Machine-learning estimates, not calculations

crystal, theory, remark, result
yttrium diboride (10−11) (aluminium diboride type)–aluminum(111) interface, surrogate r2SCAN+rVV10, "this method has passed no lab check, and failed one on pairs that react", work of separation (WoS) 2.4 J/m²
trigonal MgBe2N2(0001) on orthorhombic indium(I) iodide (010), surrogate r2SCAN+rVV10, -, work of interfacial separation 0.3 J/m²
cubic chromium(110) on cubic indium arsenide (100), surrogate r2SCAN+rVV10, this method failed a lab check: work of separation, work of interfacial separation 2.3 J/m²
tetragonal tin(100) on cubic Li2AgSb(110), surrogate r2SCAN+rVV10, this method failed a lab check: work of separation, work of interfacial separation 0.8 J/m²
tetragonal niobium phosphide (103) on cubic molybdenum(100), surrogate r2SCAN+rVV10, -, work of interfacial separation 4.3 J/m²
tetragonal AgLaOS(001) on rhombohedral Ba2NF(10-14), surrogate r2SCAN+rVV10, -, work of interfacial separation 1.6 J/m²
hexagonal LaZn5(10-10) on rhombohedral B13C2(01-12), surrogate r2SCAN+rVV10, -, work of interfacial separation 3.6 J/m²
V-terminated trivanadium silicide (111) (A15 type)–lead(111) interface, surrogate r2SCAN+rVV10, "this method has passed no lab check, and failed one on pairs that react", work of separation (WoS) 2.4 J/m²
cubic scandium trialuminide (100) on orthorhombic calcium stannate (010), surrogate r2SCAN+rVV10, this method failed a lab check: work of separation, work of interfacial separation 2.8 J/m²
P63/mmc Ta4AlC3(0001) on Pnma Ir2Si(100), surrogate r2SCAN+rVV10, -, work of interfacial separation 5.6 J/m²
tetragonal Zr9S2(001) on tetragonal tantalum arsenide (001), surrogate r2SCAN+rVV10, -, work of interfacial separation 4.5 J/m²
Pnma Ni2Si(100) on P21/c TaON(100), surrogate r2SCAN+rVV10, this method failed a lab check: work of separation, work of interfacial separation 1.4 J/m²
Cmcm CaAg(001) on Cmce CoGe2(201), surrogate r2SCAN+rVV10, -, work of interfacial separation 1.9 J/m²
cubic yttrium dodecaboride (100) on cubic lanthanum aluminate (100), surrogate r2SCAN+rVV10, this method failed a lab check: work of separation, work of interfacial separation 2.1 J/m²
P4/mmm Ba2Nb5O9(001) on Fm-3m PmPo(100), surrogate r2SCAN+rVV10, -, work of interfacial separation 1.2 J/m²
cubic PrMg(100) on cubic PtIn2(111), surrogate r2SCAN+rVV10, -, work of interfacial separation 2.2 J/m²
orthorhombic titanium monosilicide (001) on hexagonal ZrNi3(10-10), surrogate r2SCAN+rVV10, -, work of interfacial separation 3.8 J/m²
cubic triiron aluminide (110) on orthorhombic nickel monoboride (010), surrogate r2SCAN+rVV10, -, work of interfacial separation 3.8 J/m²
tetragonal NbGa3(112) on tetragonal ruthenium dioxide (100), surrogate r2SCAN+rVV10, -, work of interfacial separation 2.4 J/m²
P63/mmc Hf2S(10-12) on P63/mcm Hf5Ge3(10-10), surrogate r2SCAN+rVV10, -, work of interfacial separation 3.5 J/m²
cubic barium oxide (100) on tetragonal copper aluminum disulfide (110), surrogate r2SCAN+rVV10, -, work of interfacial separation 0.9 J/m²
hexagonal titanium aluminum carbide 312 (0001) on cubic tetrairon nitride (110), surrogate r2SCAN+rVV10, -, work of interfacial separation 4.4 J/m²
cubic thorium(111) on hexagonal lutetium(10-11), surrogate r2SCAN+rVV10, -, work of interfacial separation 2.6 J/m²
P63/mmc Os(0001) on I4/mcm Fe2B(101), surrogate r2SCAN+rVV10, -, work of interfacial separation 4.8 J/m²
cubic barium zirconate (100) on cubic SiC2N4(100), surrogate r2SCAN+rVV10, -, work of interfacial separation 1.1 J/m²
molybdenum disilicide (101) (molybdenum disilicide type)–calcium(001) interface, surrogate r2SCAN+rVV10, "this method has passed no lab check, and failed one on pairs that react", work of separation (WoS) 2.2 J/m²
Fm-3m Ac(100) on P4mm BaTiO3(110), surrogate r2SCAN+rVV10, this method failed a lab check: work of separation, work of interfacial separation 1.6 J/m²
hexagonal hafnium diboride (0001) on tetragonal cobalt distannide (100), surrogate r2SCAN+rVV10, -, work of interfacial separation 3 J/m²
tetragonal CoGa3(001) on trigonal silver subfluoride (01-11), surrogate r2SCAN+rVV10, -, work of interfacial separation 1.9 J/m²
hexagonal zinc oxide (10-10) on titanium dioxide (112) (I4_1/amd), surrogate r2SCAN+rVV10, -, work of interfacial separation 1 J/m²
monoclinic tantalum diantimonide (20-1) on orthorhombic Cu3Sn(100), surrogate r2SCAN+rVV10, -, work of interfacial separation 1.4 J/m²
hexagonal Ti2AlC(0001) on tetragonal CdZnTe2(100) [zincblende (110)], surrogate r2SCAN+rVV10, this method failed a lab check: work of separation, work of interfacial separation 2.4 J/m²